Estimates for ideal, clean interfaces

[ML-r²SCAN+rVV10] NaTl-type LiGa(111)/anti-ThCr2Si2-type Gd₂BiO₂(101) interface: work per unit area to separate the interface into two free surfaces = 1.06 J m-2
[ML-r²SCAN+rVV10] orthorhombic LaAsTe(001)/tetragonal PrOI(001) interface: work per unit area to separate the interface into two free surfaces = 0.38 J m-2
[ML-r²SCAN+rVV10] B2 PrMg(110)/orthorhombic Ru₅Si₃(110) interface: work per unit area to separate the interface into two free surfaces = 3.67 J m-2
[ML-r²SCAN+rVV10] F-43m ScPdSb(110) on I-42m Cu2CdSnTe4(101): work per unit area to separate the interface into two free surfaces = 1.44 J m-2
[ML-r²SCAN+rVV10] defect chalcopyrite ZnIn₂Se₄(100)/orthorhombic Sr₂Nb₂O₇(010) interface: work per unit area to separate the interface into two free surfaces = 0.21 J m-2
[ML-r²SCAN+rVV10] rhombohedral BaSnF₆(112̄0)/orthorhombic CsO(011) interface: work per unit area to separate the interface into two free surfaces = 0.42 J m-2
[ML-r²SCAN+rVV10] cubic BaSnO₃(100)/hexagonal WSe₂(0001) interface: work per unit area to separate the interface into two free surfaces = 0.54 J m-2
[ML-r²SCAN+rVV10] FeB-type ZrGe(001)/cubic Tl₂PtCl₆(111) interface (remark: this method failed a lab check: work of separation): work per unit area to separate the interface into two free surfaces = 1.22 J m-2
[ML-r²SCAN+rVV10] hexagonal Hf(0001)/cubic CoSi₂(110) interface: work per unit area to separate the interface into two free surfaces = 4.44 J m-2
[ML-r²SCAN+rVV10] trigonal Er₂O₂Se(0001)/rhombohedral ZnTiO₃(0001) interface: work per unit area to separate the interface into two free surfaces = 1.11 J m-2
[ML-r²SCAN+rVV10] Pbcn Mo2C(010) on P-3m1 CaZn2P2(0001) (remark: this method failed a lab check: work of separation): work per unit area to separate the interface into two free surfaces = 2.58 J m-2
[ML-r²SCAN+rVV10] rhombohedral NiS(112̄0)/CaCu5-type ThIr₅(101̄0) interface: work per unit area to separate the interface into two free surfaces = 3.05 J m-2
[ML-r²SCAN+rVV10] cubic CsCl(100)/cubic Mg₃NF₃(100) interface: work per unit area to separate the interface into two free surfaces = 0.51 J m-2
[ML-r²SCAN+rVV10] Pnma GeS(001) on Pnma YAlO3(100): work per unit area to separate the interface into two free surfaces = 0.6 J m-2
[ML-r²SCAN+rVV10] orthorhombic NbB(010)/rhombohedral GaF₃(011̄2) interface (remark: this method failed a lab check: work of separation): work per unit area to separate the interface into two free surfaces = 2.48 J m-2
[ML-r²SCAN+rVV10] hexagonal Mo₂GaC(101̄2)/trigonal Ti₂O(101̄0) interface: work per unit area to separate the interface into two free surfaces = 5.41 J m-2
[ML-r²SCAN+rVV10] rhombohedral InF₃(011̄2)/rhombohedral ZnSnF₆(011̄2) interface: work per unit area to separate the interface into two free surfaces = 1.37 J m-2
[ML-r²SCAN+rVV10] orthorhombic CaTi₂O₄(001)/marcasite-type CuSe₂(001) interface: work per unit area to separate the interface into two free surfaces = 1.69 J m-2
[ML-r²SCAN+rVV10] C2/m Ga2O3(100) on F-43m CuI(110): work per unit area to separate the interface into two free surfaces = 0.23 J m-2
[ML-r²SCAN+rVV10] tetragonal Ta₄N₅(100)/orthorhombic LaAsTe(101) interface (remark: this method failed a lab check: work of separation): work per unit area to separate the interface into two free surfaces = 1.44 J m-2
[ML-r²SCAN+rVV10] monoclinic HfTe₃(001)/cubic NdSe(100) interface: work per unit area to separate the interface into two free surfaces = 1.1 J m-2
[ML-r²SCAN+rVV10] R-3c Al2O3(0001) on P63/mmc SrCuAs(0001): work per unit area to separate the interface into two free surfaces = 1.38 J m-2
[ML-r²SCAN+rVV10] tetragonal Sn(100)/hexagonal Ti₅Si₃(0001) interface: work per unit area to separate the interface into two free surfaces = 2.33 J m-2
[ML-r²SCAN+rVV10] Al(111) on Ti-ended PbTiO3(100) (tetragonal perovskite structure) (remark: this method failed a lab check: a work of adhesion's change between two substrates): reversible work per unit area to separate the interface into two free surfaces = 1.27 J m-2